| crystal | symmetry | theory | remark | estimated band gap [eV] |
|---|---|---|---|---|
| MgAg2SiNS3 | Pmn21 | ML-r2SCAN+rVV10 | - | 0.00 |
| Y3As3Pt6RhO19 | Fmmm | ML-r2SCAN | - | 0.00 |
| Sc5Cu | P4/mmm | ML-r2SCAN | - | 0.00 |
| AuNb2Mn4Ba2O5 | P3m1 | ML-r2SCAN | - | 0.00 |
| V6Mo5Ge | P63/m | ML-r2SCAN | - | 0.00 |
| Sm2BeV2C2 | P-43n | ML-r2SCAN | 4f levels left out | 0.00 |
| Pt4Ir9Cu8Sc3 | P-4m2 | ML-r2SCAN | - | 0.00 |
| TlLiAgI3 | P21/m | ML-r2SCAN+rVV10 | - | 2.87 |
| Bi3Ti12Sb | Fm-3 | ML-r2SCAN+rVV10 | - | 0.00 |
| H25C23N5O7 | P-1 | ML-r2SCAN+rVV10 | - | 1.99 |
| Ba3Ru2Si4 | C2/m | ML-r2SCAN | - | 0.00 |
| NiLi4N2 | Pmm2 | ML-r2SCAN | - | 0.38 |